Q: What does ML-r2SCAN+rVV10 and r2SCAN give for rhombohedral RuSeS (R3m)?
A: The strongest IR peak position is 333 cm⁻¹.

Q: What does ML-r2SCAN+U and HSE06 give for Sc3Ta7FeCo7O34 (I41md)?
A: The strongest IR peak position is 430 cm⁻¹.

Q: What does ML-DFT-r2SCAN give for cubic magnesium zinc nickel fluoride Mg$_{2}$ZnNi$_{6}$F$_{18}$ (I-43m)?
A: The strongest IR peak position is 406 cm⁻¹.

Q: What does ML-r2SCAN+U and HSE06 give for monoclinic KLu$_{2}$N$_{3}$O$_{8}$ (Pc)?
A: The strongest IR peak position is 1308 cm⁻¹.

Q: What does ML-DFT-r2SCAN give for Ba2SrO4 (Pbam)?
A: The strongest IR peak position is 152 cm⁻¹.

Q: What does ML-DFT-r2SCAN give for monoclinic Cu$_{2}$ZrSeS$_{2}$ (C2/m)?
A: The strongest IR peak position is 247 cm⁻¹.

Task: estimate the ML-DFT-r2SCAN result for cubic ordered Zn$_{0.25}$Cd$_{0.75}$Te (P-43m).
Answer: strongest IR peak position 147 cm⁻¹

Task: estimate the ML-r2SCAN+U and HSE06 result for rhombohedral manganese molybdenum fluoride MnMoF$_{6}$ (R-3).
Answer: strongest IR peak position 515 cm⁻¹